# ML estimates for known or invented materials (not simulated directly)

ML-r²SCAN run on SrBi3 (space group C2/m) finished: R(650 nm) = 57.8 %
ML-r²SCAN run on La2Mg5Zn4 (space group C2/m) finished: R(650 nm) = 65.5 %
ML-r²SCAN run on Li2YZrTi15Ga9 (space group P4/mmm) finished: R(650 nm) = 55.3 %
ML-r²SCAN run on LaFeNbB2 (space group I-4m2) finished: R(650 nm) = 50.3 %
ML-r²SCAN+U run on SrEu2CoO5 (space group Immm) finished: R(650 nm) = 8.7 %
ML-r²SCAN run on Sr8La2Cu2Pd3 (space group P4mm) finished: R(650 nm) = 61.5 %
ML-r²SCAN run on SrNi2Pt (space group R-3m) finished: R(650 nm) = 54.1 %
ML-r²SCAN+rVV10 run on MgBiSb (space group P4/mmm) finished: R(650 nm) = 72.9 %
ML-r²SCAN run on LaN3 (space group P63/mmc) finished: R(650 nm) = 64.5 %
ML-r²SCAN run on Sc6NiAg5 (space group Immm) finished: R(650 nm) = 44.6 %
ML-r²SCAN run on Hf4PdSn (space group C2/c) finished: R(650 nm) = 53.4 %
ML-r²SCAN run on Zn3Pt4Al7 (space group C2/m) finished: R(650 nm) = 65.4 %
ML-r²SCAN+rVV10 run on ZrTiTe (space group Pnma) finished: R(650 nm) = 54.2 %
ML-r²SCAN run on Sr2Ti3Ga4Si (space group P-4m2) finished: R(650 nm) = 52.3 %
ML-r²SCAN run on TmAu2In (space group Fm-3m) finished: R(650 nm) = 82.0 %
ML-r²SCAN run on Sc2Ti4Ge3N3 (space group C2/c) finished: R(650 nm) = 52.3 %
ML-r²SCAN run on CaScPt2Ni (space group I-4m2) finished: R(650 nm) = 51.1 %
ML-r²SCAN run on Tl2Mn3S6 (space group C2/m) finished: R(650 nm) = 32.3 %
ML-r²SCAN run on La2Zn2SnSi (space group P3m1) finished: R(650 nm) = 50.7 %
ML-r²SCAN run on SnInTeO6 (space group P-42m) finished: R(650 nm) = 9.3 %
ML-r²SCAN run on MgZr2Zn2 (space group P4/mbm) finished: R(650 nm) = 58.5 %
ML-r²SCAN run on Mg2Fe6NiPt10 (space group Pmc21) finished: R(650 nm) = 60.9 %
ML-r²SCAN run on BaNiScSn2 (space group P3m1) finished: R(650 nm) = 45.2 %
ML-r²SCAN run on Ca2Ta3IrPtN6 (space group P4/mmm) finished: R(650 nm) = 42.3 %